an ML model of a dielectric-dependent hybrid with spin–orbit coupling gives Sr0.5Ca0.5Zr0.75Ti0.25O3/Ba0.5Sr0.5TiO3 on Ba0.5Sr0.5Sn0.5Ge0.5O3(001) (remark: this method failed a lab check) a VBO (Sr0.5Ca0.5Zr0.75Ti0.25O3 relative to Ba0.5Sr0.5TiO3) of -0.65 eV.
an ML model of a dielectric-dependent hybrid with spin–orbit coupling gives a K0.5Ag0.5NbO3/Ba0.5Pb0.5Hf0.25Ti0.75O3 heterostructure, pseudomorphic on BaSnO3(001) (remark: this method failed a lab check) a VBO (K0.5Ag0.5NbO3 relative to Ba0.5Pb0.5Hf0.25Ti0.75O3) of -0.09 eV.
an ML model of a dielectric-dependent hybrid with spin–orbit coupling predicts that CaSnO3/K0.5Na0.5SbO3 on CaTiO3(001) (remark: this method failed a lab check) has a VBO (CaSnO3 relative to K0.5Na0.5SbO3) of 0.09 eV.
an ML model of a dielectric-dependent hybrid with spin–orbit coupling predicts that a β-Ga2O3/β-(In0.25Ga0.75)2O3 heterostructure, pseudomorphic on β-AlGaO3(001) (remark: this method failed a lab check) has a VBO (β-Ga2O3 relative to β-In0.5Ga1.5O3) of -0.21 eV.
an ML model of a dielectric-dependent hybrid with spin–orbit coupling gives a K0.5Na0.5TaO3/CaHfO3 heterostructure, pseudomorphic on Ca0.5Pb0.5HfO3(001) (remark: this method failed a lab check) a VBO (K0.5Na0.5TaO3 relative to CaHfO3) of 0.38 eV.
an ML model of a dielectric-dependent hybrid with spin–orbit coupling gives KTa0.5Sb0.5O3/SrSnO3 on SrZr0.75Hf0.25O3(001) (remark: this method failed a lab check) a VBO (KTa0.5Sb0.5O3 relative to SrSnO3) of 0.27 eV.
an ML model of a dielectric-dependent hybrid with spin–orbit coupling predicts that a K0.5Na0.5Nb0.5Sb0.5O3/NaNbO3 heterostructure, pseudomorphic on BiSc0.75Lu0.25O3(001) (remark: this method failed a lab check) has a VBO (K0.5Na0.5Nb0.5Sb0.5O3 relative to NaNbO3) of -0.37 eV.
an ML model of a dielectric-dependent hybrid with spin–orbit coupling gives a β-AlGaO3/β-Al0.25In0.5Ga1.25O3 heterostructure, pseudomorphic on β-Al0.25Ga1.75O3(001) (remark: this method failed a lab check) a VBO (β-AlGaO3 relative to β-Al0.25In0.5Ga1.25O3) of -0.34 eV.
an ML model of a dielectric-dependent hybrid with spin–orbit coupling gives a NaTa0.25Sb0.75O3/LaAlO3 heterostructure, pseudomorphic on LSAT(001) (remark: this method failed a lab check) a VBO (NaTa0.25Sb0.75O3 relative to LaAlO3) of -0.71 eV.
an ML model of a dielectric-dependent hybrid with spin–orbit coupling gives an Y0.5Bi0.5ScO3/BaZr0.75Hf0.25O3 heterostructure, pseudomorphic on LaAl0.5Ga0.5O3(001) (remark: this method failed a lab check) a VBO (Y0.5Bi0.5ScO3 relative to BaZr0.75Hf0.25O3) of 1.42 eV.
an ML model of a dielectric-dependent hybrid with spin–orbit coupling predicts that a β-(Al0.375Ga0.625)2O3/β-(In0.125Ga0.875)2O3 heterostructure, pseudomorphic on β-In0.25Ga1.75O3(010) (remark: this method failed a lab check) has a VBO (β-Al0.75Ga1.25O3 relative to β-In0.25Ga1.75O3) of 0.08 eV.
an ML model of a dielectric-dependent hybrid with spin–orbit coupling predicts that a K0.5Ag0.5Ta0.75Nb0.25O3/LaScO3 heterostructure, pseudomorphic on LaLuO3(001) (remark: this method failed a lab check) has a VBO (K0.5Ag0.5Ta0.75Nb0.25O3 relative to LaScO3) of 0.40 eV.
an ML model of a dielectric-dependent hybrid with spin–orbit coupling predicts that a LaYO3/SrHfO3 heterostructure, pseudomorphic on SrZr0.5Ti0.5O3(001) (remark: this method failed a lab check) has a VBO (LaYO3 relative to SrHfO3) of 0.48 eV.
an ML model of a dielectric-dependent hybrid with spin–orbit coupling predicts that a PbTiO3/Sr0.5Ca0.5Zr0.5Sn0.5O3 heterostructure, pseudomorphic on PrScO3(001) (remark: this method failed a lab check) has a VBO (PbTiO3 relative to Sr0.5Ca0.5Zr0.5Sn0.5O3) of 1.79 eV.
an ML model of a dielectric-dependent hybrid with spin–orbit coupling predicts that a BaHf0.25Ti0.75O3/CaHfO3 heterostructure, pseudomorphic on KNbO3(001) (remark: this method failed a lab check) has a VBO (BaHf0.25Ti0.75O3 relative to CaHfO3) of 0.46 eV.
an ML model of a dielectric-dependent hybrid with spin–orbit coupling predicts that a Sr0.5Pb0.5Hf0.5Ge0.5O3/SrSn0.5Ti0.5O3 heterostructure, pseudomorphic on NaNbO3(001) (remark: this method failed a lab check) has a VBO (Sr0.5Pb0.5Hf0.5Ge0.5O3 relative to SrSn0.5Ti0.5O3) of 1.15 eV.